Approximate values: calculated results with some random noise added.

For a substitutional Sb impurity (Ge or Si site) at the Si0.5Ge0.5-on-Si(001) interface (1.69×10¹⁴ cm⁻²) (remark: the alloy is an ordered stand-in), we find the approximate r²SCAN segregation energy (from the interior of Si) to be -0.01 eV.
Result for interstitial Cu at the Si0.5Ge0.5/Si(110) interface (1.19×10¹⁴ cm⁻²) (remark: the alloy is an ordered stand-in), approximate r²SCAN level, segregation energy (from the interior of Si): about 0.04 eV.
If you need the segregation energy (from the interior of GaAs) for substitutional Mn on the Al or Ga site at the Al0.25Ga0.75As/GaAs(001) heterointerface (1.56×10¹⁴ cm⁻²), approximate HSE gives 0.04 eV.
We consider interstitial Cu at the In0.5Ga0.5P/GaAs(001) interface (1.56×10¹⁴ cm⁻²), for which the approximate HSE segregation energy (from the interior of GaAs) is -0.14 eV.
Question: For substitutional Ga on the Al or In site at the In0.5Al0.5As/InP(001) heterointerface (1.43×10¹⁴ cm⁻²), what is the segregation energy (from the interior of In0.5Al0.5As) in approximate r²SCAN? Answer: -0.08 eV.
The approximate r²SCAN value of the segregation energy (from the interior of GaSb) for substitutional C on the Sb site at the InAs/GaSb(001) interface (1.33×10¹⁴ cm⁻²) is about -0.1 eV.
Approximate r²SCAN | an interfacial Sb_Ge or Sb_Si defect in the Ge/Si(111) heterostructure (1.95×10¹⁴ cm⁻²) | segregation energy (from the interior of Ge) | about -0.25 eV
Here the segregation energy (from the interior of Si0.5Ge0.5) for a substitutional In impurity (Ge or Si site) at the Si0.5Ge0.5-on-Si(001) interface (1.69×10¹⁴ cm⁻²) (remark: the alloy is an ordered stand-in) is given by approximate HSE as 0.0 eV.
With exchange and correlation described by approximate r²SCAN, the segregation energy (from the interior of Ge) for Ge on (001)-oriented Si0.25Ge0.75 with Tl occupying Ge or Si lattice sites at the interface (0.79×10¹⁴ cm⁻²) (remark: the alloy is an ordered stand-in) is 0.01 eV.
The approximate HSE number for the segregation energy (from the interior of Si) of Tl in place of Ge or Si at the interface of Si0.75Ge0.25 on Si(110) (1.19×10¹⁴ per cm²) (remark: the alloy is an ordered stand-in) is -0.16 eV.
For the segregation energy (from the interior of GaN) for substitutional Bi on the N site at the In0.25Ga0.75N/GaN(0001) interface (0.95×10¹⁴ cm⁻²), the approximate r²SCAN value is about -0.95 eV.
Question: For Cl_i at the Si/Si0.75Ge0.25(001) heterointerface (1.66×10¹⁴ cm⁻²) (remark: the alloy is an ordered stand-in), what is the segregation energy (from the interior of Si0.75Ge0.25) in approximate r²SCAN? Answer: 0.0 eV.
Evaluating the segregation energy (from the interior of Si) for Te in place of Si at the interface of GaP on Si(001) (1.69×10¹⁴ per cm²) with approximate r²SCAN gives about -0.25 eV.
